a-TiZrCaON (18.5 at.% Ti, 14.1 at.% Zr, 7.6 at.% Ca, 34.1 at.% O and 25.7 at.% N) | ML-r2SCAN (remark: a learned potential made the glass) | static relative permittivity 27
amorphous indium tantalum oxide (In0.87Ta0.13O1.63) | ML-r2SCAN (remark: a learned potential made the glass) | static relative permittivity 18
amorphous zinc aluminum silicon oxide (Al/(Zn+Al+Si) = 0.36, Si/(Zn+Al+Si) = 0.17) | ML-r2SCAN (remark: a learned potential made the glass) | static relative permittivity 9
amorphous tantalum lead silicon oxide (Ta0.85Pb0.09Si0.06O2.335) | ML-r2SCAN (remark: a learned potential made the glass) | static relative permittivity 18
a-Se-Hf-As-Te (19 at.% Hf, 12 at.% As and 7 at.% Te, balance Se) | ML-r2SCAN (remark: a learned potential made the glass) | static relative permittivity 16
amorphous As36Ga21Se43 | ML-r2SCAN (remark: a learned potential made the glass) | static relative permittivity 13
a-As-Se-Ge (31 at.% Se and 28 at.% Ge, balance As) | ML-r2SCAN (remark: a learned potential made the glass) | static relative permittivity 15
amorphous zirconium lanthanum silicon oxide (La/(Zr+La+Si) = 0.18, Si/(Zr+La+Si) = 0.13) | ML-r2SCAN (remark: a learned potential made the glass) | static relative permittivity 21
amorphous hafnium titanium zinc oxide (Hf0.84Ti0.1Zn0.06O1.94) | ML-r2SCAN (remark: a learned potential made the glass) | static relative permittivity 20
amorphous aluminum silicon hafnium oxide (Si/(Al+Si+Hf) = 0.39, Hf/(Al+Si+Hf) = 0.21) | ML-r2SCAN (remark: a learned potential made the glass) | static relative permittivity 8
amorphous As53Se40Te5S2 | ML-r2SCAN (remark: a learned potential made the glass) | static relative permittivity 13
amorphous zirconium zinc hafnium titanium oxide (Zn/(Zr+Zn+Hf+Ti) = 0.23, Hf/(Zr+Zn+Hf+Ti) = 0.23, Ti/(Zr+Zn+Hf+Ti) = 0.06) | ML-r2SCAN (remark: a learned potential made the glass) | static relative permittivity 22
a-Se-Te-As (13 at.% Te and 8 at.% As, balance Se) | ML-r2SCAN (remark: a learned potential made the glass) | static relative permittivity 12
amorphous Ta70Lu25In5 oxide | ML-r2SCAN (remark: a learned potential made the glass) | static relative permittivity 17
amorphous lanthanum phosphorus oxide (P/(La+P) = 0.47) | ML-r2SCAN (remark: a learned potential made the glass) | static relative permittivity 14
a-C-Ge (44 at.% Ge, balance C, 2.414 g/cm3) | ML-r2SCAN (remark: a learned potential made the glass) | static relative permittivity 14
amorphous silicon phosphorus calcium lanthanum oxide (P/(Si+P+Ca+La) = 0.19, Ca/(Si+P+Ca+La) = 0.13, La/(Si+P+Ca+La) = 0.09) | ML-r2SCAN (remark: a learned potential made the glass) | static relative permittivity 6.3
a-Se-Sb-Ag-Si (34 at.% Sb, 10 at.% Ag and 9 at.% Si, balance Se) | ML-r2SCAN (remark: a learned potential made the glass) | static relative permittivity 22
amorphous As74Si17Mg9 oxide | ML-r2SCAN (remark: a learned potential made the glass) | static relative permittivity 7.4
amorphous Hf55Sr16Al17Zr12 oxide | ML-r2SCAN (remark: a learned potential made the glass) | static relative permittivity 16
amorphous Al88Si12 oxynitride with 55% N | ML-r2SCAN (remark: a learned potential made the glass) | static relative permittivity 9
a-Te-Zr-As (35 at.% Zr and 7 at.% As, balance Te) | ML-r2SCAN (remark: a learned potential made the glass) | static relative permittivity 22
a-S-Si-Te (35 at.% Si and 14 at.% Te, balance S) | ML-r2SCAN (remark: a learned potential made the glass) | static relative permittivity 5.7
a-BSiTiON (19.9 at.% B, 13.7 at.% Si, 4.6 at.% Ti, 52.5 at.% O and 9.3 at.% N) | ML-r2SCAN (remark: a learned potential made the glass) | static relative permittivity 5.2
amorphous Zn30Mg26Sn27Pb17 oxide | ML-r2SCAN (remark: a learned potential made the glass) | static relative permittivity 15
a-Ge-Te-As-Se (27 at.% Te, 25 at.% As and 14 at.% Se, balance Ge) | ML-r2SCAN (remark: a learned potential made the glass) | static relative permittivity 21
a-NbSiON (18.5 at.% Nb, 14 at.% Si, 54 at.% O and 13.5 at.% N) | ML-r2SCAN (remark: a learned potential made the glass) | static relative permittivity 13
a-As-Te-B (34 at.% Te and 27 at.% B, balance As) | ML-r2SCAN (remark: a learned potential made the glass) | static relative permittivity 17
amorphous C55Si28Li17 oxide | ML-r2SCAN (remark: a learned potential made the glass) | static relative permittivity 4.8
amorphous zinc silicon tin tungsten oxide (Si/(Zn+Si+Sn+W) = 0.25, Sn/(Zn+Si+Sn+W) = 0.19, W/(Zn+Si+Sn+W) = 0.14) | ML-r2SCAN (remark: a learned potential made the glass) | static relative permittivity 11
a-As-Ge-Se (31 at.% Ge and 26 at.% Se, balance As) | ML-r2SCAN (remark: a learned potential made the glass) | static relative permittivity 16
amorphous hafnium tantalum silicon oxide (Ta/(Hf+Ta+Si) = 0.32, Si/(Hf+Ta+Si) = 0.21) | ML-r2SCAN (remark: a learned potential made the glass) | static relative permittivity 14